Formula, Symmetry, Case, Theory, Remark, Result
amorphous Ge0.91Al0.09O1.4N0.37, -, -, ML-r2SCAN, a learned potential made the glass, estimated gap with tail states 2.80 eV
Ce(001) deposited on LaInO3(100) (orthorhombic perovskite type), -, -, ML-r²SCAN+rVV10, this method failed a lab check, work of separation 2.87 J/m²
rhombohedral CaBi2HfO6, R3, "point defect Li_{Ca}, in the growth that favours it most", ML-r²SCAN with HSE06 band edges, further charges may be stable, formation energy with Fermi level in mid gap -0.39 eV
orthorhombic LaMg5Ge2, Immm, (011) face, ML-r2SCAN, -, adsorption energy of H by r2SCAN -0.60 eV
rhombohedral yttrium triiodide, R-3c, -, ML-r2SCAN, -, bulk modulus 11.8 GPa
LaTi4GaB8, Fmm2, -, ML-r2SCAN, -, formation energy -0.80 eV/atom
triclinic Bi8IrO15, P1, temperature: 300, ML-r2SCAN, -, mean lattice thermal conductivity with one isotope of each element at 300 K by the Boltzmann equation in r2SCAN 1.05 W/(m K)
orthorhombic Ca2Au3W, Pmm2, -, ML-r2SCAN, -, plasma frequency 4.09 eV
orthorhombic Ag5SiO4, Pnnm, "(010) face, from the bulk band edges", ML-HSE06, -, ionization energy 6.38 eV
ZrMo2 on GaN(000-1), -, -, ML-r2SCAN, -, interface energy -0.74 J/m²
CoAl(110) deposited on TaC(110) (rock salt type), -, -, ML-r²SCAN+rVV10, this method failed a lab check, work of separation 4.06 J/m²
cubic Sr2YOsO6, Fm-3m, -, ML-r2SCAN, -, estimated band gap 0.70 eV